Predictions of a model fitted to DFT for materials that may not exist:

We ran ML-HSE06 on a-Ga<sub>8</sub>Ge<sub>35</sub>Si<sub>6</sub>Se<sub>51</sub> (remark: a learned potential made the glass) and found that its estimated band gap (tail states excluded) is 1.99 eV.